Surrogate-model predictions

rhombohedral LaAlO3 (space group R-3c), S on O's site next to interstitial La
functional: ML-predicted HSE06 hybrid DFT
pairing energy (neutral pair from neutral constituents, positive = bound): 0.5 eV

monoclinic hafnia (space group P2₁/c), vanadium interstitial adjacent to an Al-on-Hf substitution
functional: ML-HSE06 hybrid DFT
pairing energy ((Al(Hf)–vanadiumᵢ)× formed from Al(Hf)′ + vanadiumᵢ•, positive = bound): 1.07 eV

gallium(III) nitride (GaN), Li interstitial adjacent to a Be interstitial (Liᵢ–Beᵢ)
functional: ML-predicted HSE06 hybrid DFT
pairing energy ((Beᵢ–Liᵢ)• formed from Beᵢ•• + Liᵢ• + 2 e⁻, positive = bound): -0.13 eV

zincblende Si₀.₅Ge₀.₅, Mn interstitial adjacent to a Sn-on-Ge substitution (Mnᵢ–Sn(Ge)), long-range-ordered alloy
functional: ML-predicted HSE06 hybrid DFT
pairing energy (neutral pair from neutral constituents, positive = bound): 0.1 eV

zinc-blende GaP (space group F-43m), Ag on Ga's site next to Cl on P's site
functional: ML-estimated HSE06 hybrid DFT
pairing energy ((Ag(Ga)–Cl(P))′′ formed from Ag(Ga)′′ + Cl(P)×, positive = bound): 0.86 eV

3C-SiC (space group F-43m), O on C's site next to Sr on C's site
functional: ML-estimated HSE06 hybrid DFT
pairing energy (Fermi level in the middle of the gap, positive = bound): 1.68 eV

low quartz (silicon dioxide), F interstitial adjacent to a P-on-O substitution (Fᵢ–P(O))
functional: ML-HSE06 hybrid DFT
pairing energy ((P(O)–Fᵢ)′ formed from P(O)× + Fᵢ′, positive = bound): 0.82 eV

beta-silicon nitride, N monovacancy adjacent to a Li-on-Si substitution (V(N)–Li(Si))
functional: ML-predicted HSE06 hybrid DFT
pairing energy ((Li(Si)–V(N))•• formed from Li(Si)• + V(N)•, positive = bound): 3.83 eV

gallium(III) arsenide (GaAs), In-on-Ga substitution adjacent to a Be-on-Ga substitution (In(Ga)–Be(Ga))
functional: surrogate HSE06 hybrid DFT
pairing energy (neutral pair from neutral constituents, positive = bound): 0.02 eV

theta-aluminum oxide, Fe interstitial adjacent to a Ti-on-Al substitution (Feᵢ–Ti(Al))
functional: surrogate HSE06 hybrid DFT
pairing energy (neutral pair from neutral constituents, positive = bound): 0.54 eV

zinc-blende CdTe (space group F-43m), Br on Te's site next to interstitial N
functional: surrogate HSE06 hybrid DFT
pairing energy (Fermi level at the conduction band minimum, positive = bound): 0.81 eV

gallium antimonide (GaSb), F interstitial adjacent to a Cr interstitial (Fᵢ–Crᵢ)
functional: ML-predicted HSE06 hybrid DFT
pairing energy ((Crᵢ–Fᵢ)× formed from Crᵢ• + Fᵢ′, positive = bound): 0.54 eV

germanium (Ge), Li interstitial adjacent to a Li interstitial (Liᵢ–Liᵢ)
functional: surrogate HSE06 hybrid DFT
pairing energy ((Liᵢ–Liᵢ)× formed from Liᵢ• + Liᵢ• + 2 e⁻, positive = bound): 0 eV

β-Ga2O3 (space group C2/m), Li on Ga's site next to Na on Ga's site
functional: surrogate HSE06 hybrid DFT
pairing energy ((Li(Ga)–Na(Ga))• formed from Li(Ga)• + Na(Ga)×, positive = bound): 2.01 eV

monoclinic ordered Hf₀.₅Zr₀.₅O₂ (space group Pc), La-on-Zr substitution adjacent to a B-on-Hf substitution (La(Zr)–B(Hf)), long-range-ordered alloy
functional: ML-HSE06 hybrid DFT
pairing energy ((B(Hf)–La(Zr))′′ formed from B(Hf)′ + La(Zr)′, positive = bound): 0.61 eV

cubic diamond (carbon), interstitial C adjacent to a substitutional O impurity (Cᵢ–O(C))
functional: ML-HSE06 hybrid DFT
pairing energy (Fermi level in the middle of the gap, positive = bound): 5.34 eV

MgO (space group Fm-3m), Zn on Mg's site next to interstitial F
functional: ML-estimated HSE06 hybrid DFT
pairing energy ((Zn(Mg)–Fᵢ)× formed from Zn(Mg)× + Fᵢ×, positive = bound): 0.57 eV

CuAu-type In₀.₅Ga₀.₅As, Ga monovacancy adjacent to a Li-on-In substitution (V(Ga)–Li(In)), long-range-ordered alloy
functional: ML-HSE06 hybrid DFT
pairing energy ((Li(In)–V(Ga))× formed from Li(In)× + V(Ga)′ + h⁺, positive = bound): 0.92 eV

wurtzite AlN (space group P63mc), Si on N's site next to Sn on Al's site
functional: estimated HSE06 hybrid DFT
pairing energy (neutral pair from neutral constituents, positive = bound): 3.69 eV

monoclinic zirconium dioxide (space group P2₁/c), interstitial O adjacent to a Be-on-Zr substitution (Oᵢ–Be(Zr))
functional: ML-predicted HSE06 hybrid DFT
pairing energy ((Be(Zr)–Oᵢ)′′′′ formed from Be(Zr)′′ + Oᵢ′′, positive = bound): -0.22 eV

A-lanthana, Mn interstitial adjacent to O on the La site (Mnᵢ–O(La))
functional: ML-predicted HSE06 hybrid DFT
pairing energy ((O(La)–Mnᵢ)′′′′′′ formed from O(La)′′′′′ + Mnᵢ′, positive = bound): 1.33 eV

molybdenite (molybdenum disulphide) (space group P6₃/mmc), Na interstitial adjacent to a Cl-on-S substitution (Naᵢ–Cl(S))
functional: surrogate HSE06 hybrid DFT
pairing energy ((Cl(S)–Naᵢ)× formed from Cl(S)× + Naᵢ• + e⁻, positive = bound): 0.08 eV

bixbyite yttria, C interstitial adjacent to a Zr-on-Y substitution (Cᵢ–Zr(Y))
functional: ML-HSE06 hybrid DFT
pairing energy (neutral pair from neutral constituents, positive = bound): 2.28 eV

tetragonal STO, Sr monovacancy adjacent to a Zr-on-Sr substitution (V(Sr)–Zr(Sr))
functional: estimated HSE06 hybrid DFT
pairing energy (Fermi level at the host's own trapped hole's level, positive = bound): 0.23 eV

tetragonal rutile stannic oxide, Na interstitial adjacent to a Mg-on-Sn substitution (Naᵢ–Mg(Sn))
functional: ML-HSE06 hybrid DFT
pairing energy (neutral pair from neutral constituents, positive = bound): 2.8 eV

monoclinic IGZO (InGaZnO₄) (space group P2/m), P-on-O substitution adjacent to a N-on-O substitution (P(O)–N(O)), long-range-ordered alloy
functional: ML-predicted HSE06 hybrid DFT
pairing energy ((N(O)–P(O))′′ formed from N(O)′ + P(O)′, positive = bound): -0.26 eV

bixbyite In2O3 (space group Ia-3), Re on In's site next to a vacancy of O
functional: ML-predicted HSE06 hybrid DFT
pairing energy ((Re(In)–V(O))• formed from Re(In)• + V(O)• + e⁻, positive = bound): 0.52 eV

h-BN (space group P63/mmc), B on N's site next to Ca on B's site
functional: surrogate HSE06 hybrid DFT
pairing energy ((B(N)–Ca(B))′′ formed from B(N)′ + Ca(B)′, positive = bound): -0.47 eV

zircon-type hafnium orthosilicate, Ti-on-Hf substitution adjacent to an As-on-Si substitution (Ti(Hf)–As(Si))
functional: ML-HSE06 hybrid DFT
pairing energy (Fermi level at the conduction band minimum, positive = bound): -1.31 eV

ZrSiO4 (space group I41/amd), Mg on Zr's site next to Sc on Si's site
functional: ML-HSE06 hybrid DFT
pairing energy ((Mg(Zr)–Sc(Si))• formed from Mg(Zr)• + Sc(Si)×, positive = bound): 1.07 eV

zinc(II) oxide (ZnO), Zn monovacancy adjacent to a Fe-on-Zn substitution (V(Zn)–Fe(Zn))
functional: ML-predicted HSE06 hybrid DFT
pairing energy (Fermi level in the middle of the gap, positive = bound): 1.18 eV

diamond cubic Si (space group Fd-3m), Zr on Si's site next to interstitial Co
functional: ML-HSE06 hybrid DFT
pairing energy ((Zr(Si)–Coᵢ)• formed from Zr(Si)× + Coᵢ•, positive = bound): 0.26 eV